Estimates, from a fitted model

For each compound: ML-estimated volume per atom V₀ [Å³ per atom]; ML-estimated Young's modulus [GPa]; ML-estimated incompressibility [GPa]; ML-estimated Debye temperature Θ_D [kelvins]
CeGa8Ni3: 15.84 140 110 339
KHo3Ge2O8F2 (space group C2/c, No. 15): 13.74 130 110 398
Eu5Pt4: 25.9 69 62 165
ZrSn3: 23.1 101 80 262
Zr0.25Hf0.75Sb: 23.2 141 100 264
CdAlPSe: 23.6 79 71 288
ZnGe2H8S2N6: 11.60 38.6 29 342
NaMgSnAu: 20.8 65 53 215
Ba2Ca(AlO3)2: 14.75 135 100 410
NaCa10P7O28: 12.41 109 90 557
ZrSAs (space group P2_1/c, No. 14): 18.68 156 110 390
Y8Ge3Sb5: 26.7 107 69 298
Sr0.8Ge0.2Se: 28.9 66 46 245
CaMn4Zn3S12: 19.61 76 72 336
NaNiH3: 8.09 95 61 492
Ir3Pb2Se2: 19.86 115 110 191